Surrogate-model predictions

| Crystal | Method | Remark | Work of interfacial separation [J m⁻²] |
|---|---|---|---|
| Fm-3m Ir(111) on Fd-3m HfMo2(110) | ML-r2SCAN+rVV10 | - | 5.89 |
| PrOBr(001)/tetragonal BaTiO3(110) junction | ML-r2SCAN+rVV10 | - | 0.57 |
| Mo3B2(201)/Rb2Te(110) junction | ML-r2SCAN+rVV10 | this method failed a lab check: work of separation | 0.95 |
| Ru(0001)/SnSe(100) [Pnma] junction | ML-r2SCAN+rVV10 | this method failed a lab check: work of separation | 1.79 |
| TaRuSb(110)/ZnSnSb2(100) junction | ML-r2SCAN+rVV10 | - | 1.83 |
| Ni3Sn4(20-1)/W2C(101) junction | ML-r2SCAN+rVV10 | - | 3.28 |
| Ti2AlN(0001)/PdSi(011) junction | ML-r2SCAN+rVV10 | - | 3.93 |
| BaBiO3(10-1)/BeSe(110) junction | ML-r2SCAN+rVV10 | - | 1.47 |
| C2/m TaAs2(20-1) on P63/mmc Pt2Si3(0001) | ML-r2SCAN+rVV10 | - | 1.9 |
| Pnma BaI2(001) on R3m InSe(0001) | ML-r2SCAN+rVV10 | - | 0.2 |
| TiSe(10-10)/Os(10-10) junction | ML-r2SCAN+rVV10 | - | 3.24 |
| Cs2SnCl6(111)/KBrO3(11-20) junction | ML-r2SCAN+rVV10 | - | 0.26 |
| Co2FeAl(110)/Ni3Si(110) junction | ML-r2SCAN+rVV10 | - | 4.34 |
| R-3m MoB2(10-11) on Pbcn W2C(101) | ML-r2SCAN+rVV10 | - | 5.28 |
| I-4 BPO4(100) on R-3m KErTe2(10-14) | ML-r2SCAN+rVV10 | - | 0.49 |
| Pm-3m Cu3Au(111) on Fm-3m ZrB12(111) | ML-r2SCAN+rVV10 | - | 3.76 |